Calculated results with some random noise added

[approximate HSE] baddeleyite (zirconium dioxide), Ta dopant on a Zr site adjacent to a N dopant on an O site (Ta(Zr)–N(O)): E_bind (N(O)⁻ + Ta(Zr)⁰ -> (N(O)–Ta(Zr))⁻, energy released on pairing) = -0.05 eV
[approximate HSE] ordered Hf0.5Zr0.5O2 (No. 7), Y dopant on a Hf site adjacent to an Al dopant on a Zr site (Y(Hf)–Al(Zr)), ordered alloy structure: E_bind (Al(Zr)⁻ + Y(Hf)⁻ -> (Al(Zr)–Y(Hf))²⁻, energy released on pairing) = 0.12 eV
[approximate HSE] alpha-aluminum oxide, Zr dopant on an Al site adjacent to a Zr dopant on an Al site (Zr(Al)–Zr(Al)): E_bind (EF at the CBM, energy released on pairing) = 1.98 eV
[approximate HSE] beta-gallium(III) oxide, C dopant on an O site adjacent to a C dopant on an O site (C(O)–C(O)): E_bind (neutral defects, energy released on pairing) = 2.16 eV
[approximate HSE] low quartz (silicon dioxide), P dopant on a Si site adjacent to an As dopant on a Si site (P(Si)–As(Si)) (remark: the host may rearrange around As_Si–P_Si(0)): E_bind (neutral defects, energy released on pairing) = 4.05 eV
[approximate HSE] hafnium orthosilicate (No. 141), Si monovacancy adjacent to a P dopant on a Si site (V(Si)–P(Si)) (remark: P_Si–v_Si(-3) may not be converged; P_Si–v_Si can rearrange into a lower defect; v_Si(-4) may not be converged; v_Si can rearrange into a lower defect): E_bind (P(Si)⁺ + V(Si)⁴⁻ -> (P(Si)–V(Si))³⁻, energy released on pairing) = 1.25 eV
[approximate HSE] cubic indium(III) oxide, Ti dopant on an In site adjacent to a C dopant on an O site (Ti(In)–C(O)) (remark: C_O–Ti_In(+7) has rearranged away from the named sites; the host may rearrange around C_O–Ti_In(+7); C_O–Ti_In(+7) may not be converged; C_O(+6) may not be converged): E_bind (C(O)⁶⁺ + Ti(In)⁺ -> (C(O)–Ti(In))⁷⁺, energy released on pairing) = -0.99 eV
[approximate HSE] CuAu-I ordered In0.5Ga0.5As, Si dopant on a Ga site adjacent to a C dopant on an As site (Si(Ga)–C(As)), ordered alloy structure (remark: C_As–Si_Ga(0) can rearrange into a lower defect): E_bind (EF at the CBM, energy released on pairing) = 0.61 eV